Crystal & Space group & Case & Theory & Remark & Result \\
\hline
SrGaAlSiO6 & P21/c, #14 & - & ML-r2SCAN meta-GGA & without LO-TO splitting & top zone-centre optical mode 1060 1/cm \\
As3P3H2O16 & P4/mmm & (100) surface & ML-r2SCAN meta-GGA & - & IP 8.85 eV \\
amorphous Zr75Ta25 oxide & - & - & ML-r2SCAN+rVV10 & a learned potential made the glass & density ρ 6.26 g/cm^3 \\
V15SiB16 & Cmm2, #35 & - & ML-r2SCAN meta-GGA & - & formation enthalpy -0.88 eV/atom \\
Ra3Cu6As2P4Se24 & I222 & - & ML-r2SCAN+rVV10 & - & effective hole mass 3.06 m_0 \\
Fe(110) on LaAlO3(11−20) (rhombohedral perovskite structure) & - & - & ML-r2SCAN+rVV10 with HSE06 band edges & - & n-type Schottky barrier height 1.36 eV \\
W2MnCoP2 & Pmc21, #26 & - & ML-r2SCAN meta-GGA & - & plasma frequency ω_p 1.83 eV \\
amorphous Si15In7Te52S26 & - & - & ML-r2SCAN+rVV10 & a learned potential made the glass & E 18.1 GPa \\
BaRh4PdGe & Cmmm, #65 & - & ML-r2SCAN+rVV10 & - & bulk modulus 133 GPa \\
InCr6Se8 & P-1 & - & ML-HSE06 hybrid DFT & - & predicted bandgap energy 0.34 eV \\
non-crystalline (GeO2)0.9(SiO2)0.1 & - & - & ML-r2SCAN with HSE06's shift & a learned potential made the glass; this method failed a lab check & predicted Tauc bandgap E_g 5.03 eV \\
KSc2CuBS5 & P-1 & - & ML-r2SCAN meta-GGA & without LO-TO splitting & top zone-centre optical mode 809 1/cm \\
Mg3Er8Bi5Se24 & Cm & (110) surface & ML-RPBE & - & energy of hydrogen adsorption with the revised Perdew–Burke–Ernzerhof (RPBE) functional -0.50 eV \\
CaAlGeN3 & Cc, #9 & - & ML-HSE06 hybrid DFT & - & predicted bandgap energy 4.49 eV \\
PuNbO5 & C2/c, #15 & - & ML-r2SCAN meta-GGA & - & effective hole mass 4.3 m_0 \\
CuPd(110) on top of B-terminated ZrB2(0001) & - & - & ML-r2SCAN+rVV10 & this method failed a lab check & ideal work of separation (W_sep) 4.35 J/m^2 \\
a-Al2O3 with a Ti3Zr metal gate, with 2 interfacial O atoms per nm² & - & - & ML-r2SCAN meta-GGA & a learned potential made the glass; this method failed a lab check & WF_eff 3.67 eV \\
β-Ga2O3/β-Al1.25In0.5Ga0.25O3 on β-Al0.75In0.25GaO3(010) & - & - & an ML model of a dielectric-dependent hybrid + SOC & this method failed a lab check & barrier height for holes going from the first layer to the second layer 0.14 eV \\
MgAu on 6H-SiC(000-1) & - & - & ML-r2SCAN with HSE06 band edges & this method failed a lab check & n-type Schottky barrier height 1.76 eV \\
(0001) Ni2TaSn surface & P63/mmc, #194 & - & ML-r2SCAN meta-GGA & - & surface energy γ 1.88 J/m^2 \\
DyPdF2 & Cmcm, #63 & - & ML-r2SCAN meta-GGA & 4f levels left out & predicted bandgap energy 0.00 eV \\
Tl3BrF2 & P21/m & - & ML-r2SCAN+rVV10 & - & effective mass of electrons 0.49 m_0 \\
β-PbF2(111)/tetragonal CdZnTe2(100) [zincblende (110)] heterointerface & - & - & ML-r2SCAN+rVV10 with HSE06 band edges & - & barrier height for holes going from the film to the substrate -2.79 eV \\
Ru & P63/mmc & dilute Co solute & ML-r2SCAN meta-GGA & - & enthalpy of solution from the pure element 0.57 eV \\
NiGaTeO6 & P-31c, #163 & - & ML-r2SCAN+U & - & formation enthalpy -1.30 eV/atom \\
Mg2BiAlTe3Se2 & P-1, #2 & - & ML-r2SCAN meta-GGA & - & predicted bandgap energy 1.55 eV \\
HfF4 (hafnium(IV) fluoride) & P21/c, #14 & - & ML-GW (G0W0 from r2SCAN) & - & predicted bandgap energy 10.64 eV \\
Pb2CdUO8 & Cmmm & - & ML-PBE0 & without LO-TO splitting & top zone-centre optical mode 726 1/cm \\
non-crystalline Hf0.72B0.25Si0.03O0.75N0.75 & - & - & ML-r2SCAN meta-GGA & a learned potential made the glass & low-frequency dielectric constant 19.7 \\
SbAsS3 & Pnma, #62 & Sn on the As site (Sn(As)) & an ML model of the study of a defect (r2SCAN+rVV10, against HSE06's band edges) & further charges may be stable & mid-gap defect formation energy in the most favourable chemical-potential limit 0.37 eV \\
solid solution of bromine in platinum at a temperature of 700 K & - & - & ML-r2SCAN meta-GGA & - & grain boundary segregation free energy -0.96 eV \\
Ba5Sb6S18 & R-3, #148 & - & ML-r2SCAN meta-GGA & - & modulus of rigidity (G) 14.3 GPa \\